# A fitted model's guesses for possibly hypothetical materials

* Y10In3S3 (P-62m): ML-r²SCAN smallest principal plasma frequency 1.3 eV
* Sr12Mn3Zn9Ag3Au5 (P21/c): ML-r²SCAN smallest principal plasma frequency 1.6 eV
* BaIn2Co2Ni2 (P4/nmm): ML-r²SCAN smallest principal plasma frequency 1.7 eV
* SrIr2AlAs (I4mm): ML-r²SCAN smallest principal plasma frequency 3.4 eV
* La3Mg3Cu8Ag2Au3 (Cmmm): ML-r²SCAN smallest principal plasma frequency 3.6 eV
* BaMg2Ag2Sn2 (R-3m): ML-r²SCAN smallest principal plasma frequency 2.9 eV
* ZnTh6S4 (Cmcm): ML-r²SCAN smallest principal plasma frequency 2.1 eV
* Ba4IrPd (I4/mcm): ML-r²SCAN smallest principal plasma frequency 2.1 eV
* LaY2In9 (Pmmm): ML-r²SCAN smallest principal plasma frequency 5.2 eV
* Ag2CrO2 (P-3m1): ML-r²SCAN+U smallest principal plasma frequency 1.8 eV
* Y8P3SeS4 (R-3m): ML-r²SCAN smallest principal plasma frequency 4.1 eV
* Ta9InB2W4 (P4/mcc): ML-r²SCAN smallest principal plasma frequency 2.4 eV
* V2Fe14CuIr (C2/m): ML-r²SCAN smallest principal plasma frequency 3.4 eV
* SrGe3Ru2Pt9Au3 (P63/m): ML-r²SCAN smallest principal plasma frequency 2.2 eV
* Cu2Ga6Al (C2/m): ML-r²SCAN smallest principal plasma frequency 6.2 eV
* Ba5Ca4 (I4/mmm): ML-r²SCAN smallest principal plasma frequency 1.4 eV